ML-r2SCAN+rVV10 gives Cu₄Ge₃Te₁₀As₄Au₄ (I4̄) a density of states at the Fermi energy of 0.406 per eV per atom.

ML-r²SCAN gives Al₅P₃Se₂S (Pmm2) a maximum e31,f of a clamped film of 0.169 C m⁻².

ML-r²SCAN predicts that Rh₄Pt₃Zn (Pmmn) has a shear-wave speed cs of 2.47 km s⁻¹.

ML-r²SCAN gives La₂Ir₃CuGa₄ (P4̄m2) a solar energy absorption of an opaque layer of 39.2 %.

ML-r2SCAN+rVV10 predicts that amorphous Ge₁₉B₁₈Te₆₃ (at.%) (remark: a learned potential made the glass) has a ⟨CN⟩ of 2.9.

ML-r2SCAN+SOC gives SrPb₃Sn₂Se₆ (C2/m) a SOC-induced valence-band spin splitting of 0.00 meV.

ML-r2SCAN+U predicts that Co(ClO₃)₂ (Pa3̄) has an energy by which FM order is favored over the best competing order of 1 meV per magnetic atom.

ML-HSE06 predicts that Fr2TeBr4Cl2 (I4/mmm) has an estimated SOC-corrected minimum direct gap of 2.87 eV.

ML-r²SCAN gives Na₂Li₂InAu₂F (I4mm) an imaginary dielectric function ε2 (interband only) at 2 eV of 6.41.

ML-r2SCAN+U and HSE06 predicts that MnV2O2F6 (P1) has a maximum longitudinal piezoelectric coefficient d33* of 8.1 pC/N.

ML-r²SCAN gives Sr₁₂Zn₆Ti (Im3̄) a reflectivity (450 nm) of 55.9 %.

ML-r²SCAN predicts that La₆NAg₅ (Immm) has an unscreened intraband plasma energy of 3.12 eV.

ML-r2SCAN+rVV10 shifted to the HSE06 gap gives BaKrF₈ (P422) a constringence of 12.1.

ML-r²SCAN gives Ru₂GeP (Pmmn) an A^U of 0.59.

ML-r²SCAN predicts that Ni2In-type strontium hydride has a stiffness coefficient c44 of 25.3 GPa.

ML-r2SCAN+rVV10 and r2SCAN predicts that Cs₂BiSb (P2₁2₁2₁) has an electron polaron stabilization energy of 10 meV.